Estimates for ideal, clean interfaces

cubic ThRh3(100) on cubic CaSe(100) by estimated r²SCAN+rVV10 (remark: this method failed a lab check: work of separation) => work of separation 2.1 J/m²
hexagonal GaN(10-10) on rhombohedral CuGaO2(11-20) by estimated r²SCAN+rVV10 => work of separation 1.2 J/m²
tetragonal TiAl(101) on orthorhombic BaNb2O6(001) by estimated r²SCAN+rVV10 (remark: this method failed a lab check: work of separation) => work of separation 1.9 J/m²
tetragonal Ba4Sb2O(001) on orthorhombic ZrO2(100) by estimated r²SCAN+rVV10 => work of separation 0.9 J/m²
Sb(0001)/olivine-structured BeAl2O4(101) by estimated r²SCAN+rVV10 (remark: this method failed a lab check: a work of adhesion's change between two substrates) => work of separation 0.4 J/m²
tetragonal Ir3Si(101) on rhombohedral AlF3(01-12) by estimated r²SCAN+rVV10 (remark: this method failed a lab check: work of separation) => work of separation 0.4 J/m²
cubic Pd(111) on cubic Cu(110) by estimated r²SCAN+rVV10 => work of separation 3.5 J/m²
cubic Al(100) on orthorhombic BiNbO4(010) by estimated r²SCAN+rVV10 (remark: this method failed a lab check: work of separation) => work of separation 0.4 J/m²